ML estimates for materials that may not exist (not calculations).

tetragonal Ba4FeGa6Mo3Sr4 (space group P4/mmm, tetragonal) by ML-r²SCAN -> interband ε2 averaged over 800–2500 nm 25
monoclinic Ca2Pd9Rh6Sn13 (space group P2/m, monoclinic) by ML-r²SCAN -> (ρλ)_max (worst transport axis) 51 ×10⁻¹⁶ Ω m²